Machine-learning estimates, not calculations

Q: What does ML-r²SCAN+rVV10 give for YPo(100) on top of Ni3C(10-14)?
A: The ideal work of separation is 2.54 J/m2.

Task: estimate the ML-r²SCAN+rVV10 result for Hf3AlN(021) on top of TiN(100).
Answer: ideal work of separation 2.83 J/m2

Q: What does ML-r²SCAN+rVV10 give for Pnma LaRhO3(001) on F-43m GaN(110)?
A: The ideal work of separation is 2.2 J/m2.

Q: What does ML-r²SCAN+rVV10 give for P4/mmm CoPt(101) on Cmcm LaRh(111)?
A: The ideal work of separation is 3.12 J/m2.

Q: What does ML-r²SCAN+rVV10 give for P4/mmm CuAu(101) on P6/mmm TiB2(10-12)?
A: The ideal work of separation is 3.08 J/m2.

Task: estimate the ML-r²SCAN+rVV10 result for Nb3S4(11-20) on top of LuPd(100).
Answer: ideal work of separation 2.48 J/m2

Task: estimate the ML-r²SCAN+rVV10 result for Fm-3m SnTe(110) on Fm-3m RbI(110).
Answer: ideal work of separation 0.24 J/m2

Q: What does ML-r²SCAN+rVV10 give for Fd-3m YNi2(100) on P4/nmm Ba2OTe(001) (remark: this method failed a lab check: work of separation)?
A: The ideal work of separation is 1.14 J/m2.

Task: estimate the ML-r²SCAN+rVV10 result for I4122 CdAs2(100) on P-421m BaTe3(100).
Answer: ideal work of separation 0.76 J/m2

Q: What does ML-r²SCAN+rVV10 give for Ag(111) on top of Nb2C(100)?
A: The ideal work of separation is 2.53 J/m2.

Task: estimate the ML-r²SCAN+rVV10 result for InTe(100) on top of CuAl(001).
Answer: ideal work of separation 1.31 J/m2

Task: estimate the ML-r²SCAN+rVV10 result for Ag(100) on top of CaZn2As2(10-11) (remark: this method failed a lab check: work of separation).
Answer: ideal work of separation 1.02 J/m2